Rough figures, taken from calculations and perturbed at random

molybdenite (molybdenum disulphide) (space group No. 194), pair made of a fluorine dopant on a sulfur site and hydrogen at an interstitial site (F_S–H_i); approximate HSE; E_CBM - E(0/-1) 0.36 eV
ordered crystalline IGZO, manganese interstitial migration, +2 charge state, unpaired electrons: 5; approximate r²SCAN (remark: In r2SCAN a form with the displaced host atom further from the guest, or the host further rearranged, lies up to 0.4 eV below the lowest compact form); migration barrier height along [0 1 0] 0.51 eV
wurtzite GaN (space group P63mc), F on N's site next to Si on Ga's site; approximate HSE; binding energy Eb (EF at the CBM, positive = bound) -0.06 eV
HfZrO4 (space group Pc), Si on Hf's site next to a vacancy of O, an ordered alloy; approximate HSE; E(0/-1) - E_VBM 4.78 eV
zinc telluride, platinum interstitial migration, neutral; approximate HSE; 3D migration barrier 0.19 eV
hafnia (space group No. 29), pair made of a lanthanum dopant on a hafnium site and a tantalum dopant on a hafnium site (La_Hf–Ta_Hf); approximate HSE; binding energy Eb (La_Hf^0 + Ta_Hf^+1 ⇌ (La_Hf–Ta_Hf)^+1, positive = bound) -0.19 eV
4H-SiC (space group P63mc), Si on C's site next to Ti on Si's site; approximate HSE; E_CBM - E(+3/+1) 2.84 eV
alpha-aluminum oxide, pair made of a carbon dopant on an aluminum site and an oxygen vacancy (C_Al–V_O); approximate HSE (remark: C_Al–v_O(-2) can rearrange into a lower defect; C_Al–v_O(-4) can rearrange into a lower defect; C_Al–v_O(-4) may not be converged; C_Al–v_O can rearrange into a lower defect; the host may rearrange around C_Al–v_O(-4)); E(-2/-4) - E_VBM 6.98 eV